the interface between Ni₃Si and BeTe(001) was studied in ML-r2SCAN with HSE06 band edges (remark: this method failed a lab check), where its Schottky barrier height for electrons equals 2.0 eV.
Within ML-r2SCAN with HSE06 band edges, the interface between Hf₂Ga₃ and Si(100), with segregated Ge (remark: this method failed a lab check) is found to have a Schottky barrier height for electrons of 0.3 eV.
Within ML-r2SCAN with HSE06 band edges, the interface between ScGa₂ and GaAs(110) (remark: this method failed a lab check) is found to have a Schottky barrier height for electrons of 0.5 eV.
the interface between NiP and H-terminated diamond(100) was studied in ML-r2SCAN with HSE06 band edges (remark: this method failed a lab check), where its Schottky barrier height for electrons equals 4.9 eV.
Within ML-r2SCAN with HSE06 band edges, Mo2S3 on β-Ga2O3(-201) (remark: this method failed a lab check) is found to have a Schottky barrier height for electrons of 0.7 eV.
Within ML-r2SCAN with HSE06 band edges, the interface between Hf₂Ga and AlGaN₂(0001̄) (remark: this method failed a lab check) is found to have a Schottky barrier height for electrons of 1.6 eV.
Within ML-r2SCAN with HSE06 band edges, the interface between Ba and ZnO(0001) (remark: this method failed a lab check) is found to have a Schottky barrier height for electrons of -0.7 eV.
Within ML-r2SCAN with HSE06 band edges, the interface between TaSi₂ and SiGe(110) (remark: this method failed a lab check) is found to have a Schottky barrier height for electrons of 0.7 eV.